Rough figures, taken from calculations and perturbed at random.

The value we adopt for the approximate r2SCAN meta-GGA transition level above valence band (+1/-2) of a Ti<sub>In</sub>-V<sub>In</sub> pair in bixbyite In<sub>2</sub>O<sub>3</sub> (Ia-3, #206) (remark: the host may rearrange around Ti_In–v_In(+1)) is 0.4 eV.
[approximate r2SCAN meta-GGA] The transition level above valence band (0/-1) for a Ga<sub>Hf</sub>-Ti<sub>Hf</sub> pair in ordered Hf<sub>0.5</sub>Zr<sub>0.5</sub>O<sub>2</sub> (Pc, #7, ordered alloy) is 0.19 eV.
Approximate r2SCAN meta-GGA predicts the transition level above valence band (0/-1) for a N<sub>C</sub>-S<sub>C</sub> pair in 4H-CSi (remark: at or just beyond a band edge in HSE06) to be about 2.58 eV.
For reference, the approximate r2SCAN meta-GGA transition level above valence band (+1/0) for a B<sub>Ga</sub>-Li<sub>Ga</sub> pair in GaN (remark: the host may rearrange around B_Ga–Li_Ga(+1)) is about -0.49 eV.
The approximate PBE0 functional places the transition level above valence band (-1/-2) for O on N's site next to a vacancy of Al in wurtzite AlN (P63mc) at 2.96 eV.
The predicted transition level above valence band (-1/-2) for a Be<sub>Ga</sub>-Cu<sub>Ga</sub> pair in AsGa, using approximate r2SCAN meta-GGA, is 0.17 eV.
Method: approximate HSE06 hybrid DFT; property: transition level above valence band (+2/0); structure: S on O's site in wurtzite ZnO (P63mc) (remark: the host may rearrange around S_O(+2)); value: 0.34 eV.
The transition level above valence band (+4/+2) obtained with approximate PBE0 for a Cl<sub>O</sub>-Ta<sub>Zr</sub> pair in monoclinic O<sub>2</sub>Zr (P2<sub>1</sub>/c, #14) is 0.94 eV.
The transition level above valence band (+2/+1) for a P<sub>Si</sub>-P<sub>Si</sub> pair in Si, according to approximate HSE06 hybrid DFT, is 0.1 eV.
Approximate PBE0 predicts the transition level above valence band (+2/+1) for Sc on Hf's site next to Y on Hf's site in HfZrO4 (Pc, an ordered alloy) (remark: the host may rearrange around Sc_Hf–Y_Hf(+2); the host may rearrange around Sc_Hf–Y_Hf(+1)) to be about 0.40 eV.
Property: transition level above valence band (0/-1); system: a Li<sub>Al</sub>-O<sub>N</sub> pair in AlN; approximate r2SCAN meta-GGA value: 1.1 eV.
We report the approximate r2SCAN meta-GGA transition level above valence band (+2/0) for a pair made of a fluorine-for-carbon substitution and a vanadium-for-silicon substitution in 4H-CSi as 1.6 eV.
Approximate r2SCAN meta-GGA puts the transition level above valence band (+1/0) for an As<sub>Si</sub>-Se<sub>Si</sub> pair in Si at about 0.93 eV.
